Output of a DFT surrogate for materials that may not exist (not first-principles results)

formula, system, theory, remark, result
YRh5 on InP(110), -, ML-r2SCAN with HSE06 band edges, this method failed a lab check, barrier height ΦBn 0.29 eV
LaAl0.25Lu0.75O3/SrHfO3 on GdScO3(001), -, an ML model of a dielectric-dependent hybrid + spin-orbit coupling, this method failed a lab check, VBO (LaAl0.25Lu0.75O3 relative to SrHfO3) 1.01 eV
amorphous Ni53Lu42Si5 oxynitride with 50% N, -, ML-DFT-r2SCAN, a learned potential made the glass, static k value 17.3
Pt, dilute Al impurity, ML-DFT-r2SCAN, -, E_sol relative to the pure solute element -2.96 eV